Ru₂Zn intermetallic (space group P2/m, monoclinic) by ML-r2SCAN → plasma frequency 5.04 eV
TiN/c-BN(110) interface by ML-r2SCAN with HSE06 band edges (remark: this method failed a lab check) → electron barrier 2.92 eV
amorphous Si7Ge7Se77Te9 by ML-r2SCAN+rVV10 (remark: a learned potential made the glass) → density 4.20 g/cm³
amorphous Si71Y29 oxynitride with 56% N by ML-r2SCAN+rVV10 (remark: a learned potential made the glass) → formation energy -2.13 eV/atom
a-As–Sb–Se–S (32 at.% As, 21 at.% Sb, 27 at.% Se and 20 at.% S) by ML-r2SCAN+rVV10 (remark: a learned potential made the glass) → formation energy -0.07 eV/atom
MgTe/AlGaAs (Al content 43.75%), (001) orientation, at the in-plane lattice constant of InP by ML-HSE06 + spin-orbit coupling (remark: this method failed a lab check) → hole barrier from the first layer into the second -0.51 eV
CaMg₂Ga₂Sn₂ intermetallic (space group R3̄m, rhombohedral) by ML-r2SCAN → plasma frequency 3.17 eV
ThRh₄Ag₂ intermetallic (space group I4/mmm, tetragonal), (101) slab by ML-r2SCAN → surface energy 1.60 J/m2
SiGe (Ge content 46.875%)/AlGaAs (Al content 56.25%), (110) orientation, at the in-plane lattice constant of Ge by ML-HSE06 + spin-orbit coupling (remark: this method failed a lab check) → electron barrier from the first layer into the second 0.42 eV
N₂H₇GaF₄ (space group C2/m, monoclinic), (201̄) slab by ML-r2SCAN → ionization energy 8.14 eV
a-Si-Mg-O-N (cation ratio Si:Mg = 92:8, N/(N+O) = 0.22) by ML-r2SCAN+rVV10 (remark: a learned potential made the glass) → Young's modulus 103 GPa
CaAg₂GeTe₄ (space group Pc, monoclinic) by ML-r2SCANh → static dielectric constant 10.7
In solute in Al at 450 K by ML-r2SCAN → free energy of segregation to grain boundaries -0.52 eV
TiPd2N2 (space group C2/c) by ML-r2SCAN+rVV10 → shear modulus 56 GPa
MgMoS₄ (magnesium molybdenum sulfide) (space group Ibam, orthorhombic) by ML-r2SCAN and r2SCAN+rVV10 → static dielectric constant 7.0
amorphous As49Ge8Se16S27 by ML-r2SCAN+D3 (remark: a learned potential made the glass) → formation energy -0.03 eV/atom
amorphous SiO₂/HfO₂ stack with an oxide layer whose cations are 75% boron and 25% dysprosium by ML-r2SCAN (remark: a learned potential made the glass; this method failed a lab check; the HfO2 is largely crystalline) → threshold shift -0.230 V
Sc₄CS₂ (space group R3̄m, rhombohedral) by ML-r2SCAN+rVV10 → formation energy -1.52 eV/atom
Li2Se2 (space group P63/mmc), Ge on Li's site by ML-r2SCAN with HSE06 band edges (remark: further charges may be stable) → transition level above valence band (+1/0) 1.17 eV
Rb₄Mn₃Cl₁₀ (rubidium manganese chloride) (space group I4/mmm, tetragonal), T = 300 K by ML-r2SCAN+U+rVV10 → isotopically pure lattice thermal conductivity 0.77 W/(m K)
PdCsIO₆ (space group P312, trigonal) by ML-r2SCAN → hole mass 8.8 m_e
In₄CdCr₈Mn₃O₂₄ (space group P1, triclinic) by ML-r2SCAN+U → bulk modulus 197 GPa
Os₃B₄ (osmium boride) (space group P6₃/mmc, hexagonal), (101̄3) slab by ML-r2SCAN → surface energy 3.13 J/m2
a-C:H (4 at.% H, 3.468 g/cc) by ML-r2SCAN+rVV10 (remark: a learned potential made the glass) → formation energy 0.56 eV/atom
La2S6O21 (space group P-1), Cl on O's site, in the growth that favours it most by ML-r2SCAN with HSE06 band edges (remark: further charges may be stable) → formation energy with Fermi level in mid gap 1.67 eV
ScV₄Cl₇ (scandium vanadium chloride) (space group C2/m, monoclinic) by ML-HSE06 → predicted band gap 2.32 eV
HfGe₂/O-terminated diamond(110) interface by ML-r2SCAN with HSE06 band edges (remark: this method failed a lab check) → electron barrier 3.31 eV
largely disordered CuTi/amorphous ZrO₂ stack by ML-r2SCAN (remark: a learned potential made the glass) → unrelaxed work of separation 4.10 J/m²
ZrWMoO₇ (zirconium tungsten molybdenum oxide) (space group P2/m, monoclinic) by ML-r2SCAN → phonon-limited resistivity at 300 K 44.4 μΩ cm
Sc3Fe2Ga6 (space group Pnma) by ML-r2SCAN → plasma energy in r2SCAN 1.65 eV
Ti₆SiMoN₂ (space group P6₃mc, hexagonal), (101̄0) slab by ML-r2SCAN → surface energy 2.17 J/m2
1L MoSSe (Se side down) on an Au(100) electrode by ML-r2SCAN+rVV10 → unrelaxed work of separation 0.73 J/m²